## stack of two PbAs2Te4 monolayers
ML-r²SCAN+rVV10 results
remark: this method failed a lab check
work of separation W_sep: 0.342 J/m^2

## cubic Ca2Ti2Ge3 (100) (space group #199)
ML-r2SCAN results
E_surf: 1.06 J/m^2